Machine-learning estimates, not calculations

{"formula": "4H-SiC", "case": "Al_C-O_i complex", "xc": "surrogate HSE06", "remark": "shallow levels aren't counted", "transition level for +3/+2 relative to the VBM [eV]": 0.22}
{"formula": "diamond", "case": "interstitial N as a nearest neighbour of interstitial K", "xc": "ML-estimated HSE06", "remark": "shallow levels aren't counted", "thermodynamic +2/+1 level above the valence band [eV]": 0.08}
{"formula": "zinc-blende InP", "sg": "F-43m", "case": "substitutional sodium on the indium sublattice next to zinc at an indium site", "xc": "ML-HSE06", "remark": "shallow levels aren't counted", "ε(0/-1) − E_V [eV]": 0.19}
{"formula": "germanium", "case": "Be at a site normally held by Ge immediately neighbouring the V_Ge defect", "xc": "estimated HSE06", "remark": "shallow levels aren't counted", "thermodynamic 0/-1 level above the valence band [eV]": 0.08}
{"formula": "GaN", "case": "interstitial vanadium atom paired with a substitutional sodium impurity at the gallium site", "xc": "ML-predicted HSE06", "remark": "shallow levels aren't counted", "(0/−) CTL above the VBM [eV]": 3.01}
{"formula": "wurtzite AlN", "case": "Hf on Al's site next to Sn on Al's site", "xc": "estimated HSE06", "remark": "shallow levels aren't counted", "0/-1 ionization level above the VBM [eV]": 4.88}
{"formula": "zircon-type HfSiO4", "case": "La on the Hf site next to Nb at a Hf site", "xc": "ML-estimated HSE06", "remark": "shallow levels aren't counted", "energy of the 0/-1 transition above the valence band top [eV]": 4.07}
{"formula": "diamond cubic Si", "sg": "Fd-3m", "case": "complex of an In_Si substitution and titanium in place of one silicon atom", "xc": "ML-HSE06", "remark": "shallow levels aren't counted", "transition level above valence band (+1/0) [eV]": 0.1}
{"formula": "tetragonal SrTiO3", "case": "C at a site normally held by Sr and C occupying one O site on neighbouring sites", "xc": "ML-estimated HSE06", "remark": "shallow levels aren't counted", "thermodynamic charge transition level (+4/+2) from the valence band [eV]": 2.49}
{"formula": "rutile TiO2", "sg": "P42/mnm", "case": "nearest-neighbor pair of magnesium in place of one titanium atom and a lanthanum atom occupying a titanium site", "xc": "estimated HSE06", "remark": "shallow levels aren't counted", "transition level above valence band (0/-1) [eV]": 0.5}
{"formula": "monoclinic ZrO2", "case": "Lu_Zr-Nb_Zr pair", "xc": "ML-predicted HSE06", "remark": "shallow levels aren't counted", "thermodynamic charge transition level (0/-1) from the valence band [eV]": 4.01}
{"formula": "monoclinic HfO2", "case": "interstitial Co next to interstitial H", "xc": "ML-estimated HSE06", "remark": "shallow levels aren't counted", "energy of the 0/-1 transition above the valence band top [eV]": 4.49}
{"formula": "h-BN", "case": "vacancy of N next to interstitial Fe", "xc": "estimated HSE06", "remark": "shallow levels aren't counted", "transition level above valence band (0/-1) [eV]": 4.53}
{"formula": "tetragonal rutile SnO2", "case": "complex of germanium at a tin site and an extra, interstitial manganese atom", "xc": "estimated HSE06", "remark": "shallow levels aren't counted", "transition level above valence band (+1/0) [eV]": 2.83}
{"formula": "bixbyite In2O3", "case": "1NN complex of the Mg-on-In substitution with Cr at an interstitial site", "xc": "surrogate HSE06", "remark": "shallow levels aren't counted", "thermodynamic charge transition level (+2/+1) from the valence band [eV]": 1.84}
{"formula": "tungstenite (WS2)", "sg": "P63/mmc", "case": "Ga_W-Sn_W pair", "xc": "estimated HSE06", "remark": "shallow levels aren't counted", "ε(-3/-4) above the valence band maximum [eV]": 1.48}